Machine-learning estimates, not calculations

estimated HSE06 predicts that a vacancy left by a missing C atom paired with the Si-on-C substitution at nearest-neighbour distance in 4H-SiC (remark: shallow levels aren't counted) has a depth of the -1/-2 level below the CBM of 0.4 eV.
ML-predicted HSE06 predicts that the nearest-neighbour configuration of the Fe_Al substitutional defect and As substituting for N in wurtzite AlN (remark: shallow levels aren't counted) has a CBM-referenced depth of ε(+2/+1) of 4.92 eV.
ML-estimated HSE06 gives substitutional B on the Hf sublattice paired with In at a Hf site in monoclinic HfO2 (P21/c) (remark: shallow levels aren't counted) a transition level below conduction band (0/-2) of 4.31 eV.
estimated HSE06 gives one Sr atom in place of a host Si atom as a nearest neighbour of a single Ga atom replacing Si in orthorhombic Si2N2O (remark: shallow levels aren't counted) a E_C − ε(+1/0) of 5.66 eV.